Rb2CuAs (Cmcm) by ML-r2SCAN+rVV10 → bulk modulus B0 22.6 GPa
LaGa0.75Sc0.25O3–NaTaO3 heterointerface on a (001) Ba0.5Sr0.5Zr0.75Ti0.25O3 substrate by an ML model of a dielectric-dependent hybrid with spin–orbit coupling (remark: this method failed a lab check) → conduction-band edge of NaTaO3 above that of LaGa0.75Sc0.25O3 -2.21 eV